# Predictions of a model fitted to DFT for known or invented materials (not simulated directly)

When Ag2TiV2Se6 (space group P-1) is calculated with ML-DFT (PBEsol), the intrinsic resistivity at 300 K is 193 μΩ·cm.
When the Td-MoTe2/monolayer MoSe2 junction is calculated with ML-r2SCAN+rVV10 with HSE06 band edges (remark: this method failed a lab check), the n-type barrier height is 0.94 eV.